Estimated by a model fitted to DFT

surrogate HSE06 gives In on Si's site next to Pd on Si's site in diamond cubic Si in Fd-3m a complex binding energy with E_F at the conduction band's bottom of 0.3 eV.

surrogate r2SCAN predicts that F migration by the vacancy mechanism in CdTe in F-43m (zinc-blende, on Te's site, paired with a vacancy of Te, charge +3) has a long-range migration barrier of 1.15 eV.

estimated HSE06 predicts that K occupying one Zn site and one H atom in an interstitial position side by side in zinc-blende ZnS has a binding energy (positive if they attract) (between neutral defects) of 3.81 eV.

ML-predicted HSE06 gives a complex of a Be_Hf substitution and substitutional La on the Hf sublattice in HfO2 in Pca21 (remark: shallow levels aren't counted) a ε(-1/-3) referenced to the valence band edge of 1.97 eV.

ML-predicted HSE06 predicts that an interstitial Cr atom immediately neighbouring Ta substituting for Ga in β-Ga2O3 in C2/m has a binding energy associated with Ta_Ga(+2) + Cr_i(+1) → Ta_Ga–Cr_i(+3) of -0.78 eV.

ML-estimated HSE06 gives the 1NN complex of a single Sr atom replacing B with Ge occupying one B site in cubic BN a fixed-charge binding energy (q = -2) of 0.19 eV.

surrogate HSE06 gives a complex of Ag substituting for In and substitutional La on the Ga sublattice in CuAu-I ordered InGaAs2 in P-4m2 (an ordered alloy) a defect-pair binding energy for Ag_In(-2) + La_Ga(0) → Ag_In–La_Ga(-2) of 0.06 eV.

ML-predicted r2SCAN predicts that F interstitial in Ag (fcc) has an activation energy for migration of 0.33 eV.

surrogate HSE06 predicts that the complex formed by vanadium in an interstitial position and titanium substituting for aluminum in wurtzite AlN (remark: shallow levels aren't counted) has a (0/−) charge transition level below the CBM of 0.67 eV.

estimated HSE06 gives the Se_As-K_i pair in ZB GaAs a pair binding energy (Se_As(+1) + K_i(+1) + 2 e⁻ → Se_As–K_i(0)) of -0.07 eV.

ML-predicted HSE06 gives the Cl_O-Li_i pair in C-type Y2O3 (remark: shallow levels aren't counted) a transition level above valence band (0/-1) of 5.64 eV.

estimated HSE06 predicts that an extra, interstitial oxygen atom beside interstitial iron in alpha-Al2O3 in R-3c has a fixed-charge binding energy (q = +3) of 0.49 eV.

surrogate r2SCAN predicts that He_i, q = +2 in InP (zinc-blende) has a migration barrier of 1 eV.

ML-predicted HSE06 predicts that the Fe_i defect in the first coordination shell of Nb occupying one Zn site in wurtzite ZnO has an association energy for Nb_Zn(+3) + Fe_i(+1) → Nb_Zn–Fe_i(+4) of -1.48 eV.

ML-predicted HSE06 predicts that F_O + V_O complex in the +3 charge state in wurtzite BeO has a migration energy of 2.06 eV.

ML-estimated HSE06 gives mobile interstitial Cl [-1] in Ge (diamond-cubic) a rate-limiting migration barrier of 1.18 eV.